Properties predicted by machine learning for materials that may not exist:

When Si replacing N in rhombohedral CCaN2 (R-3m) is calculated with ML-hybrid DFT (HSE06) (remark: further charges may be stable), the transition level ε(0/−) measured down from the CBM is 2.06 eV.
When C replacing O in cubic Mg6O8Si (Fm-3m) is calculated with ML-hybrid DFT (HSE06) (remark: further charges may be stable), the transition level ε(0/−) measured down from the CBM is 3.12 eV.
We ran ML-r2SCAN with HSE06 band edges on interstitial N in ZnTiN2 (P-1) (remark: further charges may be stable) and found that its transition level ε(0/−) measured down from the CBM is 1.41 eV.
We ran ML-r2SCAN with HSE06 band edges on interstitial Bi in cubic Bi3CsF10 (Fm-3m) (remark: further charges may be stable) and found that its transition level ε(0/−) measured down from the CBM is 1.65 eV.